Estimates, from a fitted model

compound | ML-estimated elastic constant C44 [GPa]
Dy2FeAu4Ge2 (dysprosium iron gold germanide) = 42.3
MgLi2O2 = 85
Ta-Pt compound Ta0.89Pt0.11 = 86
MgGe2 (magnesium germanide) (P41212) = 23.6
HoSiNi2B2 = 85
CsBr0.9Cl0.1 = 8.1
VO0.1752C0.7008 = 161
Pt0.2325Pd0.6975B2 (platinum palladium boride) = 102
BAs0.96P0.04 = 157
Fe5Dy3Ge6Si = 59
BaFe = 4.11
YSnRh4 = 77
Mn-Al compound Mn2Al = 122
KBaF3 (potassium barium fluoride) = 15.2
AlNaSe3F22 = 6.4
Tm3V2Ag9S14 = 17.7
Re-Cu compound Re0.94Cu0.06 = 182
Mo-Hf compound Mo0.68Hf0.32 = 80
Cd0.94Ge0.06 (cadmium germanide) = 18.5
BeAs2 (beryllium arsenide) = 45.0
Mo3Sb3.8Te3.2 = 66
Cu-Co compound CuCo4 = 87
Co-Ni compound Co0.09Ni0.91 = 130
Cr-Co-Pd compound CrCoPd = 112